compound & theory & remark & result \\
\hline
amorphous antimony-selenium-sulfur (17 at.% Sb, 10 at.% Se and 73 at.% S) & ML-HSE06 hybrid DFT & a learned potential made the glass & predicted bandgap without tail states 2.12 eV \\
melt-quenched amorphous Si$_{0.78}$Sr$_{0.22}$O$_{1.104}$N$_{0.451}$ & ML-r2SCAN meta-GGA & a learned potential made the glass & predicted E$_{g}$ (with band tails) 3.45 eV \\
amorphous Si38La33Al29 oxide & ML-r2SCAN meta-GGA & a learned potential made the glass & predicted E$_{g}$ (with band tails) 4.41 eV \\
amorphous Si$_{25.4}$Al$_{4.6}$Mg$_{3.9}$La$_{1.8}$O$_{64.3}$ & ML-r2SCAN meta-GGA & a learned potential made the glass & predicted E$_{g}$ (with band tails) 4.41 eV \\
amorphous Ti/Ta-doped GeO$_{2}$ (17 cation % Ti and 5 cation % Ta) & ML-r2SCAN meta-GGA & a learned potential made the glass & predicted E$_{g}$ (with band tails) 3.63 eV \\
amorphous Al$_{23.8}$Si$_{7.7}$La$_{6.9}$O$_{61.5}$ & ML-r2SCAN meta-GGA & a learned potential made the glass & predicted E$_{g}$ (with band tails) 4.26 eV \\
amorphous Si$_{18.6}$La$_{14.2}$Ti$_{3.6}$O$_{59.1}$N$_{4.4}$ & ML-HSE06 hybrid DFT & a learned potential made the glass & predicted E$_{g}$ (with band tails) 4.34 eV \\
amorphous Ge21Sb19Se60 & ML-HSE06 hybrid DFT & a learned potential made the glass & predicted bandgap without tail states 2.06 eV \\
amorphous Ta$_{11.5}$Y$_{8.8}$Ti$_{8.1}$Al$_{5.4}$O$_{66.2}$ & ML-r2SCAN meta-GGA & a learned potential made the glass & predicted E$_{g}$ (with band tails) 3.41 eV \\
amorphous Si54Sc40Ti6 oxide & ML-HSE06 hybrid DFT & a learned potential made the glass & predicted E$_{g}$ (with band tails) 4.96 eV \\
amorphous Y55Si36Ta9 oxynitride with 15% N & ML-HSE06 hybrid DFT & a learned potential made the glass & predicted E$_{g}$ (with band tails) 4.48 eV \\
amorphous Si$_{27.3}$Sc$_{7.8}$La$_{3.9}$O$_{39.1}$N$_{22}$ & ML-HSE06 hybrid DFT & a learned potential made the glass & predicted E$_{g}$ (with band tails) 4.31 eV \\
amorphous Ta$_{20.4}$Y$_{11.5}$O$_{68.2}$ & ML-r2SCAN meta-GGA & a learned potential made the glass & predicted E$_{g}$ (with band tails) 3.82 eV \\
amorphous Ta$_{20.1}$Ti$_{5.6}$Y$_{5.2}$O$_{69.1}$ & ML-r2SCAN meta-GGA & a learned potential made the glass & predicted E$_{g}$ (with band tails) 3.38 eV \\
amorphous Al$_{18.9}$Si$_{11.4}$Ta$_{5.3}$O$_{64.4}$ & ML-r2SCAN meta-GGA & a learned potential made the glass & predicted E$_{g}$ (with band tails) 3.93 eV \\
amorphous Si$_{24.1}$La$_{9.9}$Sr$_{1.4}$O$_{64.5}$ & ML-r2SCAN meta-GGA & a learned potential made the glass & predicted E$_{g}$ (with band tails) 4.53 eV \\
amorphous germanium-silicon-antimony-tellurium-selenium (17 at.% Ge, 20 at.% Si, 16 at.% Sb, 35 at.% Te and 12 at.% Se) & ML-r²SCAN+D3 & a learned potential made the glass & predicted bandgap without tail states 1.18 eV \\
amorphous Si$_{25.7}$La$_{7.2}$Ta$_{1.4}$O$_{65.7}$ & ML-HSE06 hybrid DFT & a learned potential made the glass & predicted E$_{g}$ (with band tails) 5.72 eV \\
amorphous La75Y17Si8 oxide & ML-HSE06 hybrid DFT & a learned potential made the glass & predicted E$_{g}$ (with band tails) 4.84 eV \\
amorphous Si68Y24Sr8 oxynitride with 35% N & ML-HSE06 hybrid DFT & a learned potential made the glass & predicted E$_{g}$ (with band tails) 4.47 eV \\
amorphous arsenic-selenium (56 at.% As and 44 at.% Se) & ML-r²SCAN+D3 & a learned potential made the glass & predicted bandgap without tail states 1.57 eV \\
amorphous aluminum-selenium (11 at.% Al and 89 at.% Se) & ML-r²SCAN+D3 & a learned potential made the glass & predicted bandgap without tail states 1.50 eV \\
amorphous Si68Cr28Al4 oxide & ML-HSE06 hybrid DFT & a learned potential made the glass & predicted E$_{g}$ (with band tails) 4.53 eV \\
amorphous Si$_{21.4}$La$_{10.4}$Al$_{3.9}$O$_{64.3}$ & ML-HSE06 hybrid DFT & a learned potential made the glass & predicted E$_{g}$ (with band tails) 5.77 eV \\